Surrogate-model predictions

{"formula": "film of Ce(001) on orthorhombic perovskite-type LaInO₃(001)", "xc": "ML-predicted r²SCAN+rVV10", "remark": "this method failed a lab check: a work of adhesion's change between two substrates", "W_sep [J/m²]": 2.98}
{"formula": "BiGaO₃(001) with a PrH₂(110) overlayer", "xc": "ML-predicted r²SCAN+rVV10", "remark": "this method failed a lab check: work of separation", "W_sep [J/m²]": 1.54}
{"formula": "ThN(100) with a MnPd(110) overlayer", "xc": "ML-predicted r²SCAN+rVV10", "W_sep [J/m²]": 2.2}
{"formula": "CoAsS(010) with a TlBr(100) overlayer", "xc": "ML-predicted r²SCAN+rVV10", "W_sep [J/m²]": 0.42}
{"formula": "Ti(101̄1) with a Ta(111) overlayer", "xc": "ML-predicted r²SCAN+rVV10", "W_sep [J/m²]": 4.71}
{"formula": "P63/mmc SrIn2P2(0001) on Fm-3m Ar(110)", "xc": "ML-predicted r²SCAN+rVV10", "W_sep [J/m²]": 0.14}
{"formula": "Sr₂PdO₃(001) with a TiNb₃O₆(101̄1) overlayer", "xc": "ML-predicted r²SCAN+rVV10", "W_sep [J/m²]": 1.6}
{"formula": "Cmcm CsCuO(100) on Pnma NdBO3(101)", "xc": "ML-predicted r²SCAN+rVV10", "W_sep [J/m²]": 0.9}
{"formula": "HfH₂(101) with a Cu(100) overlayer", "xc": "ML-predicted r²SCAN+rVV10", "W_sep [J/m²]": 2.59}
{"formula": "PrHg(111) with a MnPd(001) overlayer", "xc": "ML-predicted r²SCAN+rVV10", "W_sep [J/m²]": 2.74}
{"formula": "Pm-3m TaIr3(100) on R32 Ni3S2(01-12)", "xc": "ML-predicted r²SCAN+rVV10", "W_sep [J/m²]": 4.12}
{"formula": "SiC₂N₄(100) with a Tl₂PtCl₆(100) overlayer", "xc": "ML-predicted r²SCAN+rVV10", "W_sep [J/m²]": 0.83}